Estimates, from a fitted model

Table. ML-estimated thermal conductivity k [W/(m K)].
PrZr₆B₂N₁₁, 4.1
Si₃N₃.₅₂₄₅S₀.₁₈₅₅O₀.₂₂, 25
Al0.36In0.64As, 6.1
CrOF, 8
Nd₁₅Se₂₂, 1.4
KCoI₃, 0.74
SGe₂H₆ (space group #60), 4.4
Li₀.₄K₀.₆Br, 1.2
B₂Te₃, 6.7
Tl₂SnTe₃, 0.39
Mo₃Sn₂Te₆, 1.7
Sc₂Yb₂Lu₂Ge₆O₂₁, 3.8
Cd₂Ge, 12
ZnGePSb, 6.1
Na₀.₈₈Cu₀.₁₂In₅S₈, 2.0
Ir₂CuSb₃, 11